Rough figures, taken from calculations and perturbed at random

monoclinic hafnium oxide (P2_1/c, monoclinic), complex formed by magnesium on the hafnium site and nitrogen on the oxygen site; approximate HSE06 hybrid DFT; pairing energy for neutral pair from neutral constituents (> 0 is attractive): 3.23 eV